Estimated by a model fitted to DFT

Crystal & Symmetry & System & Functional & Binding energy for neutral pair from neutral constituents (isolated defects minus complex) [eV] \\
\hline
monoclinic HfO2 & P21/c & Ta on Hf's site next to interstitial Cu & ML-predicted HSE06 & 0.66 \\